Neural-network predictions for real and hypothetical materials (not calculations)

ML-r2SCAN+rVV10 with HSE06 band edges gives a film of indium monosulfide (100) on aluminum nitride (11-20) a valence band offset (InS relative to AlN) of 0.28 eV. ML-r2SCAN+rVV10 with HSE06 band edges gives a film of copper gallium diselenide (101) on tetragonal barium titanate (100) a valence band offset (CuGaSe₂ relative to BaTiO₃) of 2.19 eV. ML-r2SCAN+rVV10 with HSE06 band edges predicts that a film of hexagonal molybdenum disulfide (0001) on barium orthostannate (001) has a valence band offset (MoS₂ relative to Ba₂SnO₄) of -0.05 eV. ML-r2SCAN+rVV10 with HSE06 band edges predicts that a film of scandium nitride (100) on barium hydride iodide (001) has a valence band offset (ScN relative to BaHI) of 2.19 eV. ML-r2SCAN+rVV10 with HSE06 band edges predicts that a film of rhombohedral barium titanate (11-20) on tin dioxide (110) has a valence band offset (BaTiO₃ relative to SnO₂) of 0.30 eV. ML-r2SCAN+rVV10 with HSE06 band edges gives I4mm Pb2ZrTiO6(110) [perovskite (100)] on R-3m SrCN2(01-12) a valence band offset (Pb₂ZrTiO₆ relative to SrCN₂) of -0.25 eV. ML-r2SCAN+rVV10 with HSE06 band edges predicts that I-4 BAsO4(100) on Fd-3m Si(111), fit 2 has a valence band offset (BAsO₄ relative to Si) of -4.58 eV. ML-r2SCAN+rVV10 with HSE06 band edges predicts that P21/c La2Si2O7(011) on R-3m GaGeTe(0001) has a valence band offset (La₂Si₂O₇ relative to GaGeTe) of -1.18 eV. ML-r2SCAN+rVV10 with HSE06 band edges gives R-3 YI3(0001) on F-43m BP(110) a valence band offset (YI₃ relative to BP) of -0.86 eV. ML-r2SCAN+rVV10 with HSE06 band edges predicts that a film of rhombohedral germanium telluride (11-20) on lanthanum zirconate (110) has a valence band offset (GeTe relative to La₂Zr₂O₇) of 3.24 eV. ML-r2SCAN+rVV10 with HSE06 band edges gives R-3m RbHoSe2(10-14) on P42/mnm SnO2(101) (remark: 4f levels left out) a valence band offset (RbHoSe₂ relative to SnO₂) of 2.42 eV. ML-r2SCAN+rVV10 with HSE06 band edges predicts that a film of yttrium oxide (110) on uranium trioxide (100) has a valence band offset (Y₂O₃ relative to UO₃) of -0.83 eV. ML-r2SCAN+rVV10 with HSE06 band edges predicts that a film of magnesium silicon nitride (120) on magnesium stannide (110), lattice match 2 has a valence band offset (MgSiN₂ relative to Mg₂Sn) of -2.83 eV. ML-r2SCAN+rVV10 with HSE06 band edges predicts that a film of barium oxide (100) on Mg₃NF₃(100) has a valence band offset (BaO relative to Mg₃NF₃) of -0.12 eV. ML-r2SCAN+rVV10 with HSE06 band edges gives a film of indium monosulfide (100) on neodymium oxychloride (001) (remark: 4f levels left out) a valence band offset (InS relative to NdOCl) of 0.78 eV. ML-r2SCAN+rVV10 with HSE06 band edges predicts that a film of potassium bismuthide (10-11) on lithium orthotantalate (001) has a valence band offset (K₃Bi relative to Li₃TaO₄) of 4.48 eV.